Crystal & Space group & Case & Functional & Remark & Result \\
\hline
trigonal CaSiN & P$\bar{3}$m1 & - & ML-GGA-PBEsol & - & intrinsic resistivity at 300 K 30 micro-ohm cm \\
K2CuFeO4 & Pm-3n & - & ML-HSE & - & estimated energy band gap 1.9 eV \\
Pd in Ru at 750 K & - & - & ML-r²SCAN & - & grain boundary segregation free energy -0.4 eV \\
Zr$_3$Au on top of InGaP$_2$(001) & - & - & ML-r2SCAN with HSE06 band edges & this method failed a lab check & Schottky barrier to the conduction band 0.7 eV \\
triclinic Sr$_9$Ho$_{12}$B$_2$O$_{30}$ & P$\bar{1}$ & - & ML-r2SCAN+rVV10 & 4f levels left out & estimated energy band gap 4.2 eV \\
BiAlO3/PbTi0.25Ge0.75O3 on LaAlO3(001) & - & - & an ML model of a dielectric-dependent hybrid with spin–orbit coupling & this method failed a lab check & conduction band offset ΔE$_c$ (positive if lower in the first layer) 0.0 eV \\
cubic TaNi$_4$Ir & F$\bar{4}$3m & - & ML-r²SCAN & - & bulk modulus 272 GPa \\
monoclinic CaCuSb$_2$P$_2$O$_{12}$ & C2/c & - & ML-HSE & - & estimated energy band gap 4.1 eV \\
orthorhombic Tm$_2$CuAl$_4$O$_{10}$ & Cmm2 & 300 K & ML-r²SCAN & - & phonon thermal conductivity of the isotopically pure crystal 4 W/(m·K) \\
Na5TlZnAuF15 & Pmma & - & ML-r²SCAN & without LO-TO splitting & highest optical phonon frequency at Γ 601 1/cm \\
TlTaO3 & P21/c & - & ML-r²SCAN & - & ion-clamped dielectric constant (r²SCAN) 5.4 \\
tetragonal SrLa$_4$Y$_3$Bi$_4$ & P4/nmm & - & ML-r2SCAN+D4 & - & bulk modulus 50 GPa \\